Rough figures, taken from calculations and perturbed at random

{"formula": "monoclinic HfO2", "case": "Mg substituting for Hf immediately neighbouring a single H interstitial", "xc": "approximate HSE06", "stabilization energy of the pair in Mg_Hf(-2) + H_i(+1) → Mg_Hf–H_i(-1) [eV]": 1.44}